Machine-learning estimates (not calculations).

Sr<sub>2</sub>Ga<sub>12</sub>Ag<sub>3</sub>TeP<sub>9</sub>Se<sub>7</sub> (P2<sub>1</sub>), at 300 K by ML-r²SCAN+rVV10 → lattice thermal conductivity κ<sub>pure</sub> of isotopically pure material 1.04 W/m·K
Mn2Ga3CrO8 (R-3m), at 300 K by ML-r²SCAN+U → lattice thermal conductivity κ<sub>pure</sub> of isotopically pure material 18.9 W/m·K